Approximate values from a learned model for known or invented materials (not calculations)

ML-r²SCAN+rVV10 gives GdZnSi3NiPt (P21/c, monoclinic) a Drude plasma frequency of 3.68 eV. ML-r²SCAN and r²SCAN+rVV10 gives K3Sb (Fm-3m, cubic) a static dielectric constant κ of 15.1.